Calculated results with some random noise added

[approximate DFT-HSE06] cubic CaF2 (Fm-3m), lanthanum atom occupying a calcium lattice site paired with a native fluorine interstitial (La_Ca–F_i) (remark: the host may rearrange around La_Ca–F_i(-1)): transition level below conduction band (0/-1) = 0.73 eV
[approximate DFT-HSE06] GaAs, gallium antisite on the arsenic site paired with a silicon atom occupying an arsenic lattice site (Ga_As–Si_As): transition level below conduction band (+1/0) = 1.49 eV